Properties predicted by machine learning for possibly hypothetical materials (not simulated directly).

Calculations on In3GaSnP2Se [P21] with ML-r2SCAN and r2SCAN+rVV10 yield an electronic permittivity of 12.0. With ML-r2SCANh, we obtain for RaGa2O4 [Pna21] an electronic permittivity of 3.18. With ML-DFT-r2SCAN, we obtain for Li2Mg11S12 [P-3m1] an electronic permittivity by r2SCAN of 4.76. With ML-DFT-HSE06, we obtain for Bi2Ge3S6 [C2/m] an electronic permittivity of 14.1. With ML-DFT-HSE06, we obtain for Ba2Sr3Mg3Si2O12 [C2/c] an electronic permittivity of 3.09. Calculations on Ti2ON2 [P1] with ML-DFT-r2SCAN yield an electronic permittivity of 10.3. Calculations on Rb2LiTaHgTe4S [Fddd] with ML-DFT-r2SCAN yield an electronic permittivity by r2SCAN of 5.38. Calculations on Li3GaAs2 [Ibam] with ML-DFT-r2SCAN yield an electronic permittivity of 8.8. With ML-DFT-r2SCAN, we obtain for CsRu(CN)3 [Fm-3m] an electronic permittivity of 4.14. Calculations on PbHf(AsO3)2 [R-3] with ML-DFT-r2SCAN yield an electronic permittivity of 4.26. With ML-DFT-HSE06, we obtain for ThFeGeB5O12 [R-3] an electronic permittivity of 3.36. Calculations on palladium(II) sulfate [Pnma] with ML-DFT-HSE06 yield an electronic permittivity of 3.40. Calculations on SmSI [P-31c] with ML-DFT-HSE06 yield an electronic permittivity of 4.58. With ML-r2SCAN and r2SCAN+rVV10, we obtain for BaClF [P4/nmm] an electronic permittivity of 2.83. Calculations on Zn3Al2Sb2S3 [C2] with ML-DFT-r2SCAN yield an electronic permittivity by r2SCAN of 7.50. With ML-DFT-HSE06, we obtain for RaBaTi2O6 [I4mm] an electronic permittivity of 4.92. Calculations on YRbS2 [P212121] with ML-DFT-HSE06 yield an electronic permittivity of 4.34. With ML-r2SCANh, we obtain for Ba2Hf3ReSi4N13 [P-1] an electronic permittivity of 5.45. With ML-DFT-HSE06, we obtain for Sb2TeS4 [I4/m] an electronic permittivity of 8.4. With ML-DFT-r2SCAN, we obtain for SrHf4N6 [Cmcm] an electronic permittivity by r2SCAN of 8.6. Calculations on gadolinium pyrogermanate [C2/m] with ML-DFT-r2SCAN yield an electronic permittivity by r2SCAN of 3.40. With ML-r2SCAN+U and HSE06, we obtain for AgCoCrF6 [P-31c] an electronic permittivity of 2.41. Calculations on NiSi3P4 [Pmn21] with ML-DFT-r2SCAN yield an electronic permittivity by r2SCAN of 15.9. With ML-DFT-r2SCAN, we obtain for ScCrO4Cl [R-3m] an electronic permittivity by r2SCAN of 3.67.